Machine-learning estimates for materials that may not exist (not first-principles results).

formula; space group; system; functional; remark; result
amorphous tantalum yttrium hafnium oxide (Y/(Ta+Y+Hf) = 0.3, Hf/(Ta+Y+Hf) = 0.04); -; -; ML-r²SCAN; a learned potential made the glass; static relative permittivity 18.9
MgAl4As4Se; R3m; neutral missing Se atom (V_Se), at the Se-rich extreme; ML-r²SCAN; -; formation energy 4.21 eV
CaInCrS4; Imma; -; ML-r2SCAN+rVV10, quasi-harmonic to first order; -; mean linear thermal expansion coefficient at room temperature from r2SCAN 6.9 10⁻⁶/K
dibismuth tritelluride; C2/m; -; ML-QSGW; -; predicted E_gap 0.59 eV
ScCoBe4; Pbam; Be and Co on each other's sites, charge: 0; ML-r²SCAN; -; swap energy ΔE_swap for two nearby atoms 0.83 eV
FeSeF7; R3c; (01-12) surface, from the bulk band edges; ML-HSE; -; E_vac − E_VBM 10.47 eV
a-Si0.8B0.2O1.9/Si; -; -; ML-r2SCAN with hybrid band edges, after melting in r2SCAN; this method failed a lab check; conduction band discontinuity (Si0.8B0.2O1.9 minus Si) 3.32 eV
Lu5Ge3; P63/mcm; (0001) surface; an ML model of the study of adsorption in HSE06 (starting from r2SCAN's structures); -; CO adsorption energy (HSE06) -2.56 eV
interface between TaCo3 and β-Ga2O3(001); -; -; ML-r²SCAN; -; areal energy density of the interface 1.60 J/m²
junction between Al0.1875Ga0.8125As0.3125Sb0.6875 and In0.5Al0.5As0.5625Sb0.4375 grown on GaSb(001); -; -; ML-HSE06 + SOC; this method failed a lab check; band offset CBM(In0.5Al0.5As0.5625Sb0.4375) − CBM(Al0.1875Ga0.8125As0.3125Sb0.6875) 0.08 eV
gamma′-Ni3Ga; -; (111) surface; ML-r²SCAN; -; vacuum work function 4.80 eV
CsRbSiTe3; P2/m; -; ML-HSE; -; predicted E_gap 1.88 eV
amorphous Bi80Ta20 oxide; -; -; ML-r2SCAN+rVV10; a learned potential made the glass; per-atom formation energy -1.77 eV per atom
Au(111)/AlAs(111)A; -; -; ML-r2SCAN+rVV10 with HSE06 band edges; this method failed a lab check; Schottky barrier to the conduction band 1.10 eV
ordered Na0.125Li1.875O; F-43m; (331) surface; an ML model of the study of adsorption in HSE06+D4 (starting from r2SCAN's structures); -; HSE06-D4 Ead of H 0.39 eV
junction between β-AlInxGa1−xO3 (x = 0.25) and β-Al0.25In0.25Ga1.5O3 grown on β-AlIn0.25Ga0.75O3(−201); -; -; an ML model of a dielectric-dependent hybrid + SOC; this method failed a lab check; band offset CBM(β-Al0.25In0.25Ga1.5O3) − CBM(β-AlIn0.25Ga0.75O3) -0.52 eV